Surrogate-model predictions

| crystal | theory | remark | work of separation per unit area [J/m^2] |
|---|---|---|---|
| Ni₃Sn₄(100)/B₆As(011̄2) stack | ML-predicted r²SCAN+rVV10 | this method failed a lab check: work of separation | 2.69 |
| LaGa₂(0001)/Zr₅Te₄(100) stack | ML-predicted r²SCAN+rVV10 | - | 1.04 |
| YIr₂(111)/PtTe(0001) stack | ML-predicted r²SCAN+rVV10 | - | 2.19 |
| I-42m Cu2CdGeSe4(001) on F-43m CdS(100) | ML-predicted r²SCAN+rVV10 | - | 1.09 |
| Pm-3n V3Sn(110) on Amm2 BaTiO3(010) | ML-predicted r²SCAN+rVV10 | this method failed a lab check: work of separation | 2.47 |
| Fm-3m HoTe(100) on Fd-3m LiGa(111) | ML-predicted r²SCAN+rVV10 | - | 0.8 |
| In(110)/monoclinic Ga₂O₃(100) stack | ML-predicted r²SCAN+rVV10 | this method failed a lab check: work of separation | 0.45 |
| PtCoO₂(112̄0)/V(110) stack | ML-predicted r²SCAN+rVV10 | - | 4.76 |
| TiH₂(101)/ScPd₃(100) stack | ML-predicted r²SCAN+rVV10 | - | 3.01 |
| bcc W(100)/CuInTe₂(001) stack | ML-predicted r²SCAN+rVV10 | this method failed a lab check: work of separation | 2.52 |
| Pm-3m FeNi3(100) on P-1 HfZrO4(001) [baddeleyite (001)] | ML-predicted r²SCAN+rVV10 | this method failed a lab check: work of separation | 2.41 |
| Al(110)/TbNiSb(110) stack | ML-predicted r²SCAN+rVV10 | this method failed a lab check: work of separation | 1.81 |